Q: What does ML-r²SCANh give for sodium niobate [P-31c] (remark: without LO-TO splitting)?
A: The highest phonon wavenumber at q = 0 (without LO–TO splitting) is 825 1/cm.

Q: What does ML-HSE06 give for InGaF4 [Pnma]?
A: The predicted electronic band gap is 3.3 eV.

Q: What does ML-r2SCAN give for SiO2/HfO2 (amorphous, oxide dipole layer with Al/Ta = 50/50) (remark: a learned potential made the glass; this method failed a lab check; the HfO2 is largely crystalline)?
A: The threshold-voltage change (ΔV_TH) is 0.06 V.

Q: What does ML-r²SCAN+rVV10 give for a CoSi(110)/SiB3(110) junction (remark: this method failed a lab check)?
A: The separation work is 2.8 J/m2.